amorphous Si58La31Sr11 oxide; ML-r2SCAN (remark: a learned potential made the glass); energy of formation: -3.25 eV atom⁻¹
Mg0.47Al0.27Si0.26Ox glass; ML-r2SCAN (remark: a learned potential made the glass); energy of formation: -2.97 eV atom⁻¹
silicon tantalum oxynitride glass (Si0.57Ta0.43O1.666N0.366); ML-r2SCAN (remark: a learned potential made the glass); energy of formation: -2.52 eV atom⁻¹
amorphous Sb70Sc30 oxide; ML-r2SCAN (remark: a learned potential made the glass); energy of formation: -2.25 eV atom⁻¹
Si0.78Al0.19Ta0.03Ox glass; ML-r2SCAN (remark: a learned potential made the glass); energy of formation: -2.93 eV atom⁻¹
Si0.63Ta0.29Sc0.08Ox glass; ML-r2SCAN (remark: a learned potential made the glass); energy of formation: -2.98 eV atom⁻¹
S0.81Ge0.12Si0.07 glass; ML-r²SCAN+D3 (remark: a learned potential made the glass); energy of formation: -0.19 eV atom⁻¹
amorphous Al33Y32La18Si17 oxide; ML-r2SCAN (remark: a learned potential made the glass); energy of formation: -3.44 eV atom⁻¹
La0.5Si0.47Mg0.03Ox glass; ML-r2SCAN (remark: a learned potential made the glass); energy of formation: -3.38 eV atom⁻¹
amorphous Pb17Si16Se67; ML-r²SCAN+D3 (remark: a learned potential made the glass); energy of formation: -0.34 eV atom⁻¹
amorphous Al50Sr34Si16 oxide; ML-r2SCAN (remark: a learned potential made the glass); energy of formation: -3.18 eV atom⁻¹
Mg0.66Si0.24Ti0.1Ox glass; ML-r2SCAN (remark: a learned potential made the glass); energy of formation: -2.95 eV atom⁻¹
amorphous Ga21S48Se31; ML-r²SCAN+D3 (remark: a learned potential made the glass); energy of formation: -0.23 eV atom⁻¹
Ge0.34Se0.25Ga0.22Te0.19 glass; ML-r²SCAN+D3 (remark: a learned potential made the glass); energy of formation: -0.19 eV atom⁻¹
ScAlOx glass (Sc:Al = 78:22); ML-r2SCAN (remark: a learned potential made the glass); energy of formation: -3.43 eV atom⁻¹
silicon yttrium lanthanum oxynitride glass (Si0.61Y0.24La0.15O1.119N0.457); ML-r2SCAN (remark: a learned potential made the glass); energy of formation: -2.68 eV atom⁻¹
S0.72Sb0.15Ge0.13 glass; ML-r²SCAN+D3 (remark: a learned potential made the glass); energy of formation: -0.16 eV atom⁻¹
Se0.54Si0.21Sb0.2Ge0.05 glass; ML-r²SCAN+D3 (remark: a learned potential made the glass); energy of formation: -0.23 eV atom⁻¹
aluminum silicon oxynitride glass (Al0.65Si0.35O0.891N0.523); ML-r2SCAN (remark: a learned potential made the glass); energy of formation: -2.29 eV atom⁻¹
silicon aluminum titanium oxynitride glass (Si0.64Al0.27Ti0.09O1.266N0.4); ML-r2SCAN (remark: a learned potential made the glass); energy of formation: -2.46 eV atom⁻¹
S0.54Ge0.23Pt0.19Se0.04 glass; ML-r²SCAN+D3 (remark: a learned potential made the glass); energy of formation: -0.45 eV atom⁻¹
amorphous Si83Sr17 oxide; ML-r2SCAN (remark: a learned potential made the glass); energy of formation: -2.99 eV atom⁻¹
amorphous Si50Al34La16 oxide; ML-r2SCAN (remark: a learned potential made the glass); energy of formation: -3.13 eV atom⁻¹
S0.46Ge0.4Se0.14 glass; ML-r²SCAN+D3 (remark: a learned potential made the glass); energy of formation: -0.23 eV atom⁻¹
S0.75Ge0.18Ga0.07 glass; ML-r²SCAN+D3 (remark: a learned potential made the glass); energy of formation: -0.22 eV atom⁻¹
As0.48Se0.35Ge0.12S0.05 glass; ML-r²SCAN+D3 (remark: a learned potential made the glass); energy of formation: -0.02 eV atom⁻¹
amorphous As53Sb8Se36Ge3; ML-r²SCAN+D3 (remark: a learned potential made the glass); energy of formation: 0.02 eV atom⁻¹
silicon strontium yttrium oxynitride glass (Si0.52Sr0.3Y0.18O1.017N0.395); ML-r2SCAN (remark: a learned potential made the glass); energy of formation: -2.68 eV atom⁻¹
Sb0.47Ge0.28As0.16Se0.09 glass; ML-r²SCAN+D3 (remark: a learned potential made the glass); energy of formation: 0.01 eV atom⁻¹
Si0.9Mg0.1Ox glass; ML-r2SCAN (remark: a learned potential made the glass); energy of formation: -2.91 eV atom⁻¹
Si0.48Al0.29Ti0.23Ox glass; ML-r2SCAN (remark: a learned potential made the glass); energy of formation: -3.00 eV atom⁻¹
Se0.54Sb0.3Ti0.16 glass; ML-r²SCAN+D3 (remark: a learned potential made the glass); energy of formation: -0.41 eV atom⁻¹